Surrogate-model predictions

Mo3B2(110) (P4/mbm)/Ar(111) (Fm-3m) stack
functional: ML-predicted r2SCAN+rVV10
remark: this method failed a lab check: work of separation
work of separation: 0.3 J/m2

interface between Cd(0001) and TiO2(001) (anatase type)
functional: ML-predicted r2SCAN+rVV10
remark: this method failed a lab check: a work of adhesion's change between two substrates
work of separation: 0.53 J/m2

NiSi(001) (Pnma)/SrN6(011) (Fddd) stack
functional: ML-predicted r2SCAN+rVV10
remark: this method failed a lab check: work of separation
work of separation: 0.67 J/m2

Pt6Si5(001) (P2_1/m)/CaSnF6(01-12) (R-3) stack
functional: ML-predicted r2SCAN+rVV10
remark: this method failed a lab check: work of separation
work of separation: 0.59 J/m2

W(110) (Im-3m)/Li2CN2(101) (I4/mmm) stack
functional: ML-predicted r2SCAN+rVV10
remark: this method failed a lab check: work of separation
work of separation: 0.59 J/m2

TiAl(101) (P4/mmm)/ZnGa2O4(110) (Fd-3m) stack
functional: ML-predicted r2SCAN+rVV10
remark: this method failed a lab check: work of separation
work of separation: 2.73 J/m2

SrP(10-10) (P-62m)/Ag2SeO4(011) (Fddd) stack
functional: ML-predicted r2SCAN+rVV10
work of separation: 1.89 J/m2

Pt6Si5(001) (P2_1/m)/LaSb(100) (Fm-3m) stack
functional: ML-predicted r2SCAN+rVV10
work of separation: 1.95 J/m2